Calculated results with some random noise added

When a copper atom at an interstitial site beside yttrium in place of one hafnium atom in monoclinic HfO2 [P21/c] is calculated with approximate HSE06, the binding energy of the neutral pair is 4.55 eV.

We ran approximate HSE06 on Mn occupying one Ga site with the Ca-on-Ga substitution as its nearest neighbour in wurtzite GaN [P63mc] and found that its Fermi-level-dependent binding energy at the valence band's top is 0.69 eV.